# Output of a DFT surrogate for possibly hypothetical materials

Within ML-r2SCAN+rVV10 with HSE06 band edges, HgF2(111) on top of CdSiAs2(110) is found to have a conduction band discontinuity ΔEc (positive if higher in HgF2) of -1.4 eV.